Estimates, from a fitted model

For each compound: ML-estimated lattice thermal conductivity [W m⁻¹ K⁻¹]; ML-estimated total thermal conductivity [W/mK]; ML-estimated hardness [GPa]; ML-estimated bulk modulus K [GPa]; ML-estimated formation enthalpy [eV/atom]
Nb0.86Fe0.92Ni0.08Sb 7.7, 8.1, 7.2, 154, -0.31
I-42d Cu0.9Ag0.1InTe2 3.01, 2.84, 1.77, 41.4, -0.32
R-3 SnSbTe3 0.59, 0.55, 0.87, 34.6, -0.19
GeSSe 2.84, 3.22, 1.39, 17.9, -0.40
O5STi3 4.41, 3.48, 6.4, 142, -3.0
CrAl2 7.8, 13.1, 5.1, 110, -0.16
RbCdInSe3 1.02, 0.91, 1.09, 22.4, -0.9
YSb2Cd2 1.79, 2.12, 2.08, 49.2, -0.54
Zn0.93Ge0.07Se 8.1, 5.5, 1.84, 62, -0.8
Nb2S5 4.02, 3.04, 3.67, 46.4, -1.0
SbGaS 3.84, 3.44, 1.98, 33.7, -0.56
LuPdIr 5.0, 14.5, 7.2, 179, -0.77
LuFeSn 4.40, 4.59, 4.48, 92, -0.42
FeP2Te 10.8, 8.7, 6.1, 86, -0.30
ZrCuSb 4.48, 14.4, 4.29, 103, -0.58
As3Eu3Ga 1.36, 1.44, 3.44, 49.6, -1.2
Ba2Ge6S11 1.19, 1.09, 2.47, 32.5, -0.9
InSb0.41As0.59 7.8, 7.7, 3.02, 55, -0.22
SrZn5P4 2.97, 2.79, 4.73, 68, -0.58
BaZn0.9Cd1.1As2 1.87, 1.80, 2.76, 52, -0.73
CaAl2Te2 3.76, 3.01, 2.39, 40.3, -0.9
OSeTi 3.83, 4.20, 3.36, 51, -2.2
Cd4HgTeSe4 1.16, 1.10, 0.81, 49.1, -0.57
La0.89Fe4Sb11.92Bi0.1 1.44, 1.75, 4.54, 91, -0.22
Al2BiAs 14.2, 11.4, 3.74, 63, -0.30
YSb12Fe4 1.36, 1.64, 4.50, 92, -0.21
Li2ZnSnTe4 2.43, 2.56, 1.65, 28.3, -0.63
TaCuSn 3.39, 12.4, 4.37, 128, -0.05
NbAlW2 20.2, 22.4, 9.7, 243, -0.18
CaKAs 1.97, 2.29, 1.69, 28.7, -1.0
YbIn7Au3 1.18, 25.0, 2.40, 73, -0.35
AgSbSe1.99Te0.01 0.465, 0.52, 0.62, 53, -0.21